A fitted model's guesses for real and hypothetical materials (not first-principles results).

At the ML-r2SCAN shifted to the HSE06 gap level, SrCuSi4O10 (P4/ncc) shows a refractive index n (λ → ∞) of 1.566. At the ML-r2SCAN shifted to the HSE06 gap level, La3Sc2Al3O12 (Ia-3d) shows a refractive index n (λ → ∞) of 1.88. At the ML-r2SCAN shifted to the HSE06 gap level, Ba$_{3}$Sb$_{4}$P$_{6}$ (P2$_{1}$/m) shows a refractive index n (λ → ∞) of 3.26. At the ML-r2SCAN shifted to the HSE06 gap level, Sr$_{3}$Y$_{2}$Si$_{3}$As$_{6}$P$_{2}$O$_{32}$ (P2$_{1}$) shows a refractive index n (λ → ∞) of 1.66. According to ML-r2SCAN shifted to the HSE06 gap, Mg$_{4}$SnS$_{5}$ (I4/mmm) has a refractive index n (λ → ∞) of 2.80. At the ML-r2SCAN+U shifted to the HSE06 gap level, Rb$_{2}$MnHf$_{2}$O$_{6}$ (P-1) shows a refractive index n (λ → ∞) of 1.83. According to ML-r2SCAN shifted to the HSE06 gap, Fr$_{2}$SnO$_{3}$ (Cmcm) has a refractive index n (λ → ∞) of 1.86. At the ML-r2SCAN shifted to the HSE06 gap level, LiBe2Al2SO4 (Pnma) shows a refractive index n (λ → ∞) of 1.89.